Approximate values: calculated results with some random noise added.

In the approximate dielectric-dependent hybrid + spin-orbit coupling description of the SrTiO3/SrHf0.5Ti0.5O3 interface, strained to SrHf0.5Ti0.5O3 (001) (remark: this method failed a lab check: barrier for electrons), the CBM of SrHf0.5Ti0.5O3 relative to SrTiO3 is 0.94 eV.
For reference, the approximate dielectric-dependent hybrid + spin-orbit coupling CBM of β-Al1.5Ga0.5O3 relative to β-AlGaO3 for the β-AlGaO3/β-Al1.5Ga0.5O3 interface, strained to β-Al1.5Ga0.5O3 (−201) is about 0.15 eV.
Here the CBM of Al0.5Ga0.5N relative to Al0.6875Ga0.3125N for the Al0.6875Ga0.3125N/Al0.5Ga0.5N interface, strained to GaN (0001) is given by approximate HSE06 + spin-orbit coupling as about -0.21 eV.
Modelling the SrTiO3/YScO3 interface, strained to YScO3 (001) (remark: this method failed a lab check: barrier for electrons) with approximate dielectric-dependent hybrid + spin-orbit coupling, one finds that the CBM of YScO3 relative to SrTiO3 is 3.0 eV.
With approximate HSE06 + spin-orbit coupling, the CBM of In0.375Al0.625As relative to In0.6875Al0.3125As0.875P0.125 for the In0.6875Al0.3125As0.875P0.125/In0.375Al0.625As interface, strained to InP (001) is about 0.29 eV.
Question: For the Al0.875Ga0.125As0.875P0.125/GaAs0.25P0.6875Sb0.0625 interface, strained to GaAs (001), what is the CBM of GaAs0.25P0.6875Sb0.0625 relative to Al0.875Ga0.125As0.875P0.125 in approximate HSE06 + spin-orbit coupling? Answer: about 0.54 eV.
System: the AlAs0.6875P0.3125/AlAs0.3125P0.6875 interface, strained to GaAs (001); functional: approximate HSE06 + spin-orbit coupling; CBM of AlAs0.3125P0.6875 relative to AlAs0.6875P0.3125: about 0.22 eV.
If you need the CBM of In0.875Ga0.125As relative to InAs0.5P0.5 for InAs0.5P0.5/In0.875Ga0.125As on InP(001), approximate HSE06 + spin-orbit coupling gives about -0.17 eV.
Approximate dielectric-dependent hybrid + spin-orbit coupling predicts the CBM of β-Al1.25Ga0.75O3 relative to β-Al0.5Ga1.5O3 for β-Al0.5Ga1.5O3/β-Al1.25Ga0.75O3 on β-Ga2O3(010) to be about 0.6 eV.
The value we adopt for the approximate HSE06 + spin-orbit coupling CBM of GaAs relative to In0.0625Ga0.9375As0.8125P0.1875 of the In0.0625Ga0.9375As0.8125P0.1875/GaAs interface, strained to GaAs (001) is about -0.08 eV.
For the CBM of GaAs relative to ZnSe of ZnSe/GaAs on Ge(110) (remark: this method failed a lab check: barrier for electrons), approximate HSE06 + spin-orbit coupling yields about -0.24 eV.
Approximate HSE06 + spin-orbit coupling puts the CBM of Zn0.8125Mg0.1875S0.375Te0.625 relative to CdS for CdS/Zn0.8125Mg0.1875S0.375Te0.625 on InP(001) at about 1.2 eV.
The approximate HSE06 + spin-orbit coupling value of the CBM of GaAs relative to In0.4375Al0.1875Ga0.375P for In0.4375Al0.1875Ga0.375P/GaAs on GaAs(001) is -0.45 eV.
